# Learned estimates of DFT results for possibly hypothetical materials (not first-principles results)

Within ML-r²SCAN, Mg₂ZrRh [Fm3̄m] is found to have a plasma frequency of 3.9 eV. Sn2Se2S [Immm] was studied in ML-r²SCAN+rVV10, where its plasma frequency equals 4.2 eV. Within ML-r²SCAN, Ba2MgIr4Si4 [Cmcm] is found to have a plasma frequency of 2.4 eV. Mo₃Ge [P4₂/n] was studied in ML-r²SCAN, where its plasma frequency equals 3.4 eV. Within ML-r²SCAN+rVV10, Bi₄Ag₃ScBa₂ [P4̄m2] is found to have a plasma frequency of 3.7 eV. Within ML-r²SCAN, Zr2V2GeSi [P4mm] is found to have a plasma frequency of 3.4 eV. Within ML-r²SCAN, InZr₂Sc₈ [C2/m] is found to have a plasma frequency of 1.6 eV. Cr₄P₃S [I4̄2m] was studied in ML-r²SCAN+rVV10, where its plasma frequency equals 2.3 eV. Within ML-r²SCAN, Nb₃Hf₄ScO₈ [R3̄m] is found to have a plasma frequency of 3.1 eV. Within ML-r²SCAN, TaMn₂Se₄ [C2/m] is found to have a plasma frequency of 1.4 eV. Within ML-r²SCAN, Ag₆Ni₃Fe₃In₂Zr₂ [Pmmm] is found to have a plasma frequency of 3.2 eV. RhCo₂S₂ [Cc] was studied in ML-r²SCAN, where its plasma frequency equals 1.2 eV. Within ML-r²SCAN, GaInZr₆ [Pm3̄] is found to have a plasma frequency of 3.5 eV. Within ML-r²SCAN+rVV10, Bi₈PdSr₄ [Pmm2] is found to have a plasma frequency of 3.8 eV. Within ML-r²SCAN, Pt₈PdTbSr₂ [R3̄m] is found to have a plasma frequency of 3.4 eV. Cu₂NiY [Cmcm] was studied in ML-r²SCAN, from the Fermi surface, where its mean plasma frequency equals 4.2 eV. Ir2In2Ga [Immm] was studied in ML-r²SCAN, where its plasma frequency equals 5.8 eV. Bi₄Nb₄AsSe₅ [I4mm] was studied in ML-r²SCAN, where its plasma frequency equals 2.6 eV. W₁₂Cu₅Sc₂S₂₀ [R3̄] was studied in ML-r²SCAN, where its plasma frequency equals 1.2 eV. AgNiTiS3 [P21/m] was studied in ML-r²SCAN, where its plasma frequency equals 1.5 eV. Within ML-r²SCAN+rVV10, BiAgHgF₂ [R3m] is found to have a plasma frequency of 3.4 eV. Ge₆NiRu₅ [C2/m] was studied in ML-r²SCAN, where its plasma frequency equals 3.1 eV. GaIr3Sn4 [Pm] was studied in ML-r²SCAN, where its plasma frequency equals 4.4 eV. In₆ZrBa [P4/mmm] was studied in ML-r²SCAN, where its plasma frequency equals 4.2 eV. Within ML-r²SCAN, AlCu₇La₂ [P4̄m2] is found to have a plasma frequency of 4.1 eV. Within ML-r²SCAN, Y₆BS₅ [C2/m] is found to have a plasma frequency of 4.3 eV. Within ML-r²SCAN, RhSmGe [Pnma] is found to have a plasma frequency of 3.0 eV. Within ML-r²SCAN, Co₄GdB [P6/mmm] is found to have a plasma frequency of 3.1 eV. Within ML-r²SCAN, from the Fermi surface, PdAg2Au6 [C2/m] is found to have a mean plasma frequency of 7.1 eV. Within ML-r²SCAN, Ta₃Y₆CS₉ [Immm] is found to have a plasma frequency of 2.6 eV. Within ML-r²SCAN, ScY₅Se₆ [C2/m] is found to have a plasma frequency of 5.3 eV. Within ML-r²SCAN, HfYCS [P6₃mc] is found to have a plasma frequency of 3.9 eV.